All results below come from a machine-learned surrogate that estimates what the named method would give; none is a calculation or measurement. Some random noise has been added.

The ML-predicted HSE06 value of the pair binding strength (energy by which the neutral pair lies below its separate neutral constituents) for the N_Se substitutional defect and one N atom in place of a host Se atom in adjacent positions in the zinc-blende ZnSe lattice is about 0.3 eV.
Going by ML-predicted HSE06, the binding energy for the nearest-neighbour configuration of one Cr atom in an interstitial position and the Bi-on-Ge substitution in germanium (remark: all defects neutral) should be about 0.3 eV.
Modelling the N-on-Si substitution located at the Si(001)/Ta2AlC boundary (remark: an idealized interface) with ML-predicted r2SCAN, one finds that the interfacial segregation energy (energy at the preferred interface site, taking the semiconductor interior as zero) is about -2.5 eV.
Note on the 1NN complex of the Nb-on-Ge substitution with the Bi-on-Si substitution in SiGe, ordered as zinc blende (the real alloy is random): defect binding energy (pair and separate parts all uncharged, positive means bound) with ML-predicted HSE06 is 1.0 eV.
Modelling the 1NN complex of P occupying one O site with Li substituting for In in In2O3 (Ia-3) (remark: all defects neutral) with ML-predicted HSE06, one finds that the defect-defect binding energy is 2.88 eV.
In the case of an overlayer of Au(001) on Ga2O3(010) (β-gallia structure) with 10.9 atoms/nm² of F at the buried interface (remark: not checked against measurements), the work of separation after relaxation from ML-predicted r2SCAN is about 1.16 J/m².
